CaSnF6 (space group P312)
functional: ML-DFT (r2SCAN)
shear modulus: 17.7 GPa

Fe3Au (space group P-31m)
functional: ML-r2SCAN+rVV10
shear modulus: 57 GPa

CuIn2AsTe2 (space group Cc)
functional: ML-r2SCAN+rVV10
shear modulus: 23.5 GPa

AgMgAlTe3 (space group Cm)
functional: ML-r2SCAN+rVV10
shear modulus: 14.5 GPa

Tm2Cu3Al (space group P63/mmc)
functional: ML-DFT (r2SCAN)
shear modulus: 47.0 GPa

SrZnGe2O6 (space group C2/c)
functional: ML-DFT (r2SCAN)
shear modulus: 46.5 GPa

Ba2UO2(TaO4)2 (space group P-1)
functional: ML-DFT (r2SCAN)
shear modulus: 34.9 GPa

Sb4Mo3Ir (space group Pmmm)
functional: ML-DFT (r2SCAN)
shear modulus: 63 GPa